Please note that all values here are machine-learned estimates of the indicated method's results, not actual calculations or measurements. Some random noise has been added.

With the ML-predicted HSE06 functional, the E$_b$ for neutral pair from neutral constituents (isolated defects minus complex) for a complex of a substitutional Cu dopant and a substitutional Re dopant in diamond-cubic Ge (Fd$\bar{3}$m, no. 227) works out to 0.2 eV.
For the relaxed separation work of the tin(100)/rock salt-structured zirconium nitride (001) junction incorporating 0.92 ML of sulfur (remark: not checked against measurements), ML-predicted r2SCAN yields about 0.2 J/m².
Our ML-predicted r2SCAN estimate of the relaxed work of separation (cost per unit area of detaching the film, with the impurity on the more favourable face) for molybdenum(110) on C-terminated ζ-Fe2N-structured ditungsten carbide (110) with 1/4 ML of carbon trapped beneath the film (remark: not checked against measurements) is about 3.4 J/m².
With the ML-predicted r2SCAN functional, the interfacial segregation energy (energy at the preferred interface site, taking the semiconductor interior as zero) for the Fe_i defect at the boundary between germanium(111) and a film of palladium silicide (Fe2P type) (remark: an idealized interface) works out to -2.05 eV.
Going by ML-predicted r2SCAN, the interfacial segregation energy for one antimony atom in place of a host Si atom at an interface site in the RhGa/silicon(001) stack (remark: an idealized interface) should be -0.8 eV.
Using ML-predicted r2SCAN, we find that the segregation energy (energy change on moving the dopant from inside the semiconductor to its most stable interface site) for one sodium atom in an interstitial position placed at the zirconium digermanide (C49)-on-SiGe(110) interface (remark: an idealized interface) is -1.6 eV.
The table lists the ML-predicted r2SCAN segregation energy (final minus initial energy as the dopant leaves the semiconductor interior for the best interface site) for the Ni_i defect in the interfacial region of a-Zr0.9Y0.1O1.95/silicon(001) (remark: an idealized interface; a learned potential made the glass) as about -0.31 eV.
For the binding energy (positive if they attract) (between neutral defects) for Au on a lattice site complexed with Ru in an interstitial position in Si (elemental silicon), the ML-predicted HSE06 value is 1.5 eV.
In this work, the pairing energy (neutral defects, energy released on pairing) for the Si_O-Te_O associate in rutile GeO2 (P4_2/mnm) at the ML-predicted HSE06 level is -0.30 eV.
ML-predicted HSE06 | a monovacancy with two Sn and two Ga substituted in its first shell in germanium | total association energy (energy released when the vacancy and all dopants come together, all species neutral) | 2.33 eV
